formula	symmetry	theory	heat of formation [eV/atom]
Bi2Si3O9	P63/m	ML-r2SCAN+U	-2.53
Np2CuRb3S6	R3	ML-r2SCAN+rVV10	-1.57